A fitted model's guesses for known or invented materials:

Ta5Fe10Cu14Mo8W3 (space group C2) | ML-r²SCAN, quasi-harmonic to first order | r2SCAN-calculated average linear thermal expansivity at T = 300 K: 8.1 10⁻⁶/K
Zn<sub>3</sub>Ca<sub>3</sub>B<sub>2</sub>N<sub>6</sub> (space group P-1) | ML-r2SCAN meta-GGA | direction-averaged coefficient of linear thermal expansion (CLTE) at 300 K: 10.5 10⁻⁶/K
Hf9Mn28Nb7ZnHg4 (space group Cm) | ML-r²SCAN, quasi-harmonic to first order | r2SCAN-calculated average linear thermal expansivity at T = 300 K: 10.7 10⁻⁶/K
Zr2Mn5B4 (space group Fmmm) | ML-r²SCAN, quasi-harmonic to first order | r2SCAN-calculated average linear thermal expansivity at T = 300 K: 8.1 10⁻⁶/K
barium calcium tungsten oxide (Ba<sub>2</sub>CaWO<sub>6</sub>) (space group I4/m) | ML-r²SCAN, quasi-harmonic to first order | r2SCAN-calculated average linear thermal expansivity at T = 300 K: 9.7 10⁻⁶/K
Ti24Al21Au3C8 (space group Immm) | ML-r2SCAN meta-GGA | direction-averaged coefficient of linear thermal expansion (CLTE) at 300 K: 8.5 10⁻⁶/K
NiYCeLaO<sub>6</sub> (space group P-6m2) | ML-r²SCAN+U | direction-averaged coefficient of linear thermal expansion (CLTE) at 300 K: 9.9 10⁻⁶/K
Hf2Ge (space group I4/mcm) | ML-r²SCAN, quasi-harmonic to first order | r2SCAN-calculated average linear thermal expansivity at T = 300 K: 7.6 10⁻⁶/K
Fe-Co-Ru compound FeCoRu<sub>2</sub> (space group Pmmn) | ML-r²SCAN, quasi-harmonic to first order | r2SCAN-calculated average linear thermal expansivity at T = 300 K: 9.3 10⁻⁶/K
Mn-Rh-Ga compound MnRhGa (space group P6<sub>3</sub>/mmc) | ML-r²SCAN, quasi-harmonic to first order | r2SCAN-calculated average linear thermal expansivity at T = 300 K: 12.6 10⁻⁶/K
La4C3 (space group I-43d) | ML-r2SCAN meta-GGA | direction-averaged coefficient of linear thermal expansion (CLTE) at 300 K: 11.4 10⁻⁶/K
zirconium rhodium germanide Zr<sub>4</sub>RhGe (space group I422) | ML-r²SCAN, quasi-harmonic to first order | r2SCAN-calculated average linear thermal expansivity at T = 300 K: 8.9 10⁻⁶/K
Ca-Pd compound CaPd (space group Cmcm) | ML-r2SCAN meta-GGA | direction-averaged coefficient of linear thermal expansion (CLTE) at 300 K: 16.1 10⁻⁶/K
Hf6ZrSnO16 (space group P-42m) | ML-r²SCAN, quasi-harmonic to first order | r2SCAN-calculated average linear thermal expansivity at T = 300 K: 9.7 10⁻⁶/K
Ca-Sc-Cu-Au compound Ca<sub>4</sub>Sc<sub>3</sub>Cu<sub>16</sub>Au (space group Cmmm) | ML-r2SCAN meta-GGA | direction-averaged coefficient of linear thermal expansion (CLTE) at 300 K: 15.5 10⁻⁶/K
W<sub>2</sub>Ga<sub>3</sub>TaHf<sub>3</sub>C<sub>3</sub> (space group P6<sub>3</sub>mc) | ML-r²SCAN, quasi-harmonic to first order | r2SCAN-calculated average linear thermal expansivity at T = 300 K: 6.6 10⁻⁶/K
Cr2N (space group P-31m) | ML-r2SCAN meta-GGA | direction-averaged coefficient of linear thermal expansion (CLTE) at 300 K: 8.8 10⁻⁶/K
ZrTiN (space group Cmmm) | ML-r²SCAN, quasi-harmonic to first order | r2SCAN-calculated average linear thermal expansivity at T = 300 K: 6.0 10⁻⁶/K
Ni<sub>2</sub>CuZn<sub>3</sub>Sr<sub>3</sub>O<sub>9</sub> (space group C2/c) | ML-r2SCAN meta-GGA | direction-averaged coefficient of linear thermal expansion (CLTE) at 300 K: 10.4 10⁻⁶/K
magnesium hafnium oxide Mg<sub>2</sub>HfO<sub>4</sub> (space group Pnma) | ML-r²SCAN, quasi-harmonic to first order | r2SCAN-calculated average linear thermal expansivity at T = 300 K: 11.4 10⁻⁶/K
Ge<sub>8</sub>B<sub>7</sub>S (space group Cmcm) | ML-r²SCAN, quasi-harmonic to first order | r2SCAN-calculated average linear thermal expansivity at T = 300 K: 4.7 10⁻⁶/K
Fe-La compound Fe<sub>6</sub>La (space group Ccce) | ML-r²SCAN, quasi-harmonic to first order | r2SCAN-calculated average linear thermal expansivity at T = 300 K: 12.8 10⁻⁶/K
Lu-Mn-Ga-Au compound LuMnGa<sub>2</sub>Au<sub>7</sub> (space group Cm) | ML-r²SCAN, quasi-harmonic to first order | r2SCAN-calculated average linear thermal expansivity at T = 300 K: 16.3 10⁻⁶/K
Al8SbP6Pb (space group P-43m) | ML-r²SCAN+rVV10 | direction-averaged coefficient of linear thermal expansion (CLTE) at 300 K: 4.8 10⁻⁶/K
TiNbSi<sub>3</sub>Ni<sub>3</sub>Pt<sub>2</sub> (space group P4/mmm) | ML-r2SCAN meta-GGA | direction-averaged coefficient of linear thermal expansion (CLTE) at 300 K: 8.9 10⁻⁶/K
Cd<sub>3</sub>Zn<sub>2</sub>Se<sub>3</sub>S<sub>2</sub> (space group Pnnm) | ML-r²SCAN+rVV10 | direction-averaged coefficient of linear thermal expansion (CLTE) at 300 K: 5.6 10⁻⁶/K
barium lanthanum manganese nitride BaLaMnN<sub>4</sub> (space group P2<sub>1</sub>/m) | ML-r²SCAN, quasi-harmonic to first order | r2SCAN-calculated average linear thermal expansivity at T = 300 K: 12.2 10⁻⁶/K
Na2Ga2SiS6 (space group Fdd2) | ML-r²SCAN+rVV10, quasi-harmonic to first order | r2SCAN-calculated average linear thermal expansivity at T = 300 K: 18.3 10⁻⁶/K
nickel titanium sulfide NiTi<sub>4</sub>S<sub>8</sub> (space group P321) | ML-r²SCAN, quasi-harmonic to first order | r2SCAN-calculated average linear thermal expansivity at T = 300 K: 14.5 10⁻⁶/K
Ni<sub>4</sub>ZnI<sub>2</sub>O<sub>6</sub> (space group P2<sub>1</sub>/c) | ML-r²SCAN+U | direction-averaged coefficient of linear thermal expansion (CLTE) at 300 K: 9.6 10⁻⁶/K
lanthanum yttrium germanide La<sub>5</sub>YGe<sub>4</sub> (space group R3) | ML-r²SCAN, quasi-harmonic to first order | r2SCAN-calculated average linear thermal expansivity at T = 300 K: 10.9 10⁻⁶/K
lanthanum orthoarsenate (LaAsO<sub>4</sub>) (space group Cmmm) | ML-r²SCAN, quasi-harmonic to first order | r2SCAN-calculated average linear thermal expansivity at T = 300 K: 7.9 10⁻⁶/K